Machine-learning estimates, not calculations

{"compound": "LaCuO3 (01-12)/PtIn2 (111) interface", "method": "surrogate r2SCAN+rVV10", "work of separation [J/m²]": 2.81}
{"compound": "LaTe (100)/InGaAs2 (100) [zincblende (110)] interface", "method": "surrogate r2SCAN+rVV10", "remark": "this method failed a lab check: work of separation", "work of separation [J/m²]": 1.02}
{"compound": "Ta3AlC2 (0001)/TaAs (101) interface", "method": "surrogate r2SCAN+rVV10", "work of separation [J/m²]": 4.33}
{"compound": "Ag2O (100)/Cs2TeBr6 (100) interface", "method": "surrogate r2SCAN+rVV10", "work of separation [J/m²]": 0.5}
{"compound": "Al (110)/Ca4As2O (001) interface", "method": "surrogate r2SCAN+rVV10", "remark": "this method failed a lab check: work of separation", "work of separation [J/m²]": 0.91}
{"compound": "hexagonal La (0001)/NaH (100) interface", "method": "surrogate r2SCAN+rVV10", "remark": "this method failed a lab check: work of separation", "work of separation [J/m²]": 0.73}
{"compound": "Ni2B (101)/Ta (111) interface", "method": "surrogate r2SCAN+rVV10", "work of separation [J/m²]": 5.13}
{"compound": "cubic CdS (110)/Sr3BiN (110) interface", "method": "surrogate r2SCAN+rVV10", "work of separation [J/m²]": 1.28}